The following values are all machine-learning estimates of the named functional's results, rather than calculations or measurements. Some random noise has been added.

In this work, the interfacial dopant segregation energy for Rh (fcc) on Si(111) with an interstitial Al atom at the interface (remark: an idealized interface) at the estimated DFT (r2SCAN) level is -2.9 eV.
Going by estimated hybrid DFT (HSE06), the binding energy (positive if they attract) (between neutral defects) for Cu incorporated on the Si sublattice next to vanadium incorporated on the Ge sublattice in zinc-blende SiGe (atomically ordered alloy) should be 1.6 eV.
Here the segregation energy per dopant atom for the Zn_i defect at the Ta (bcc)/Si(110) interface (remark: an idealized interface) is given by estimated DFT (r2SCAN) as about -2.3 eV.
Our estimated hybrid DFT (HSE06) estimate of the association energy (positive if bound) for neutral pair from neutral constituents for a vanadium interstitial next to a tantalum interstitial in anatase titania (No. 141) is about -0.7 eV.
The table lists the estimated hybrid DFT (HSE06) neutral-interstitial binding energy for the complex formed when an extra Hf atom between lattice sites joins a single P3V defect in Si-I as about 3.2 eV.
Evaluating the relaxed separation work for Cu(001) deposited over Cl impurities at 5.7e14 cm⁻² on ZrO2-terminated BaZrO<sub>3</sub>(001) (cubic perovskite structure) (remark: not checked against measurements) with estimated DFT (r2SCAN) gives about 0.21 J m⁻².
Question: For CuZn(110) on TaN(001) (rock salt structure) with S impurities at 1.2e15 cm⁻² between them (remark: not checked against measurements), what is the relaxed work of separation (impurity left on the energetically preferred surface) in estimated DFT (r2SCAN)? Answer: 0.5 J m⁻².
The interface segregation energy (referenced to the dopant inside the semiconductor, negative if the best interface site attracts it) for substitutional Mg placed at the ZrRh<sub>3</sub>-on-Si(100) interface (remark: an idealized interface), according to estimated DFT (r2SCAN), is about -3.1 eV.
The value we adopt for the estimated DFT (r2SCAN) best-site segregation energy of the P_Si substitutional defect at the buried interface of Rh<sub>2</sub>Si-covered Si(111) (remark: an idealized interface) is about -0.8 eV.
The estimated hybrid DFT (HSE06) functional places the incremental interstitial binding energy for a cluster of four Al substituted next to a vacancy in Si-I after capturing one O atom in an interstitial position (remark: all defects neutral) at 3.7 eV.
Q: What is the estimated hybrid DFT (HSE06) pair binding energy (energy cost of separating the pair) for neutral defects for a defect pair of a Sb substitutional on As and a C substitutional on Ga (SbAs–CGa) in gallium arsenide (GaAs)? A: 0.80 eV.
Method: estimated DFT (r2SCAN); property: interface segregation energy (lowest-energy interface site minus semiconductor bulk site); structure: a substitutional Te atom at the junction of LaTe and SiGe(100) (remark: an idealized interface); value: -1.8 eV.
For the Nb<sub>6</sub>C<sub>5</sub> (relaxed from COD 1536531)/Si(111) heterointerface hosting the S interstitial (remark: an idealized interface), the estimated DFT (r2SCAN) interfacial dopant segregation energy is -3.4 eV.
Question: For the V(110)/Zr-terminated Zr<sub>2</sub>SnC(0001) (211 MAX structure) junction incorporating 1.1e15 Ti atoms per square centimetre (remark: not checked against measurements), what is the relaxed separation work in estimated DFT (r2SCAN)? Answer: 3.3 J m⁻².
For one Cl atom in an interstitial position at the interface between Nb (bcc) and Ge(100) (remark: an idealized interface), the estimated DFT (r2SCAN) best-site segregation energy is -3.0 eV.
Note that the estimated DFT (r2SCAN) best-site segregation energy for Sb substituting for Si located at the SiGe(100)/a-Y<sub>2</sub>O<sub>3</sub> boundary (remark: an idealized interface; a learned potential made the glass) is -0.5 eV.
For a system consisting of one Be atom in place of a host Ge atom at the junction of HfW<sub>2</sub> (relaxed from COD 1538989) and Ge(100) (remark: an idealized interface), the estimated DFT (r2SCAN) segregation energy (final minus initial energy as the dopant leaves the semiconductor interior for the best interface site) is about -1.6 eV.
The entry for the In(101)/HfN(001) (rock salt structure) junction incorporating 1.1e15 atoms/cm² of Cl (remark: not checked against measurements) records the estimated DFT (r2SCAN) relaxed interfacial work of separation as about 0.40 J m⁻².
